Estimates, from a fitted model

compound | ML-estimated Debye temperature [K]
RhVBr2: 195
Li2Sm: 197
Pt2Sc2Sr2OF2: 280
NbCoSiB: 608
VLaSb: 233
Ni0.495Al0.303In0.707Co0.495: 337
Pd2AlNb: 216
AlVFeRu: 555
As6.3H6C2.7SO: 204
Fe3B12C4: 936
La3MnNb3Bi6: 173
ErSi12Ni4: 558
RuC2 [Fddd, #70]: 717
Pr3Mn4As4: 273
PdTlPt: 200
Co3Ho4Sr5Se6O26: 346
Ti0.95In0.05: 391
Sc5Gd3O12: 538
Hf0.14Zr0.86Zn2: 326
Dy5Si4Ni2: 338
MgLi2Ge: 463
Pd2ScSi: 297
Be0.4Ni0.6 [P63/mmc, #194]: 548
HgYb2S4: 206